Compound, Symmetry, System, Method, Remark, Result
Pd(111) on MgO(110) (rock salt structure), -, -, ML-r2SCAN+rVV10, this method failed a lab check, W_sep 1.96 J/m^2
scandium sesquisulfide, "Pbcn, no. 60", -, ML-r2SCAN+rVV10, -, average electron effective mass 1.35 mₑ
Ca9Sc4PRh, "Pmmn, no. 59", -, ML-DFT (r2SCAN), -, plasma frequency 1.50 eV
La(111)/TiO2(110) (brookite type), -, -, ML-r2SCAN+rVV10, this method failed a lab check, W_sep 2.55 J/m^2
LiSrNbO4, P4322, -, ML-r2SCANh, -, εs 15.8
AgCu2TaTe2S2, "P2, no. 3", -, ML-DD-r2SCANH with spin-orbit coupling, -, estimated band gap 2.13 eV
Te34Ga32Ge22In12 glass, -, -, ML-r2SCAN+rVV10, a learned potential made the glass, material density 5.58 g/cm3
EuCu2SiS4, "I-42m, no. 121", "antisite Si on the Cu sublattice, in the growth regime where the defect forms most readily", ML-r2SCAN with HSE06 band edges, further charges may be stable, midgap formation energy 2.75 eV
C20H10Cl6O2, "P-1, no. 2", -, ML-DFT (r2SCAN), -, average electron effective mass 5.5 mₑ
Te80In11Ge9 glass, -, -, ML-r2SCAN+rVV10, a learned potential made the glass, per-atom formation energy -0.01 eV per atom
Bi3AlS6(001) surface, "P21/m, no. 11", -, ML-DFT (r2SCAN), -, surface energy γ 0.20 J/m^2
Ce2Cr2CoP4O18, "P-1, no. 2", -, ML-r2SCAN+U, -, estimated band gap 0.50 eV
MgIn4Ni2Sn4Pd7, "R-3m, no. 166", -, ML-DFT (r2SCAN), -, modulus of elasticity in shear 33.9 GPa
YNb2O3(100) surface, "P-1, no. 2", -, ML-DFT (r2SCAN), -, work function Φ 2.64 eV
FeNi16Mo6As8Pd, "Pm, no. 6", -, ML-DFT (r2SCAN), -, estimated band gap 0.00 eV
Zr in the Ti matrix (T = 450 K), -, -, ML-DFT (r2SCAN), -, segregation free energy at grain boundaries (ΔF_seg) -0.17 eV
Na2Pu2O7, "Imm2, no. 44", -, ML-DFT (r2SCAN), without LO-TO splitting, top zone-centre optical mode 772 cm⁻¹
tetragonal BaTiO3(210) deposited on cubic GaP(110), -, -, ML-r2SCAN+rVV10 with HSE06 band edges, -, barrier height for holes going from BaTiO3 to GaP -2.58 eV
amorphous Ge22Si5Te73, -, -, ML-r2SCAN+rVV10, a learned potential made the glass, per-atom formation energy 0.07 eV per atom
fcc Au(100)/phase III KNO3(11-20) junction, -, -, ML-r2SCAN+rVV10, this method failed a lab check, W_sep 0.35 J/m^2
orthorhombic YCuS2(101) with an antifluorite Ir2P(111) overlayer, -, -, ML-r2SCAN+rVV10 with HSE06 band edges, this method failed a lab check, barrier height ΦBn 1.32 eV
"SiO2-ZnO-SrO glass (31 mol% ZnO and 23 mol% SrO, balance SiO2)", -, -, ML-DFT (r2SCAN), a learned potential made the glass, static dielectric constant ε0 8.6
Be5TeS4, "I-4m2, no. 119", -, ML-r2SCAN+rVV10, -, hole effective mass mh* 0.58 mₑ
AgBiTi2O6, Pmc21, Sr on Ag's site, ML-r2SCAN with HSE06 band edges, further charges may be stable, acceptor ionization energy (0/-) 3.25 eV